Neural-network predictions (not simulated directly)

Li6HfZr2N6 in P-31m was studied in ML-r²SCAN, where its compression modulus equals 144 GPa.

Within ML-r²SCAN, Sr3Ca3Al6Pt2 in P-31m is found to have an estimated band gap E_g of 0.0 eV.

Aluminum on the ytterbium site in GdYbS3 in Cmcm was studied in ML-r2SCAN+rVV10 with HSE06 band edges (remark: further charges may be stable), where its (+1/0) defect level above the top of the valence band equals 0.6 eV.

Within ML-HSE06, GdSbO3 in P21 is found to have an estimated band gap E_g of 3.7 eV.

Within ML-r2SCAN+rVV10, Rb2Mg4Al2Bi2Te2Se3 in P-1 is found to have an average electron effective mass of 0.25 m0.

Within ML-r2SCAN+rVV10, amorphous In72Sn21Si7 oxide (remark: a learned potential made the glass) is found to have a density of 6.5 g/cm^3.

RbEuCdSe3 in P6_3/m was studied in ML-HSE06, where its estimated band gap E_g equals 0.6 eV.

Within ML-r2SCAN+rVV10, C16H20Se3 in P-1 is found to have an average electron effective mass of 3 m0.